Within ML-r2SCAN+rVV10, C4H3LiO4 in Pbcm, No. 57 is found to have an energy difference between the first and second conduction bands of 0.01 eV.